GdCsS$_2$ in R$\bar{3}$m, no. 166, (10$\bar{1}$1) surface, from the bulk band edges; ML-r2SCAN+rVV10; VBM depth below vacuum: 4.3 eV
Al$_{0.5}$Ga$_{0.5}$As/In$_{0.4375}$Ga$_{0.5625}$As$_{0.6875}$P$_{0.3125}$ heterostructure (substrate: In$_{0.375}$Ga$_{0.625}$As(001)); ML-HSE06+SOC (remark: this method failed a lab check); band offset VBM(Al$_{0.5}$Ga$_{0.5}$As) − VBM(In$_{0.4375}$Ga$_{0.5625}$As$_{0.6875}$P$_{0.3125}$): -0.1 eV
amorphous tellurium strontium oxynitride (Te$_{0.91}$Sr$_{0.09}$O$_{0.975}$N$_{0.623}$); ML-r2SCAN+rVV10 (remark: a learned potential made the glass); modulus of elasticity in tension: 42 GPa
a-Te$_{0.64}$Ag$_{0.23}$Ge$_{0.07}$Sn$_{0.06}$; ML-r2SCAN+rVV10 (remark: a learned potential made the glass); mass density (ρ): 6.6 g/cm^3